# Neural-network predictions for materials that may not exist (not simulated directly)

Mn3Ni12Pu in P4/mmm, no. 123 by ML-r2SCAN => plasma frequency 3.64 eV
CaSiN2 in P2_1/c, no. 14 by ML-r2SCAN => high-frequency relative permittivity 4.38
AlZr deposited on Al2O3, interfacial oxygen 4.5 nm⁻² by ML-r2SCAN (remark: a learned potential made the glass; this method failed a lab check) => effective metal work function 3.69 eV
Mg7Bi14Te28S in R-3m, no. 166 by ML-PBEsol => ΔH_f -0.37 eV per atom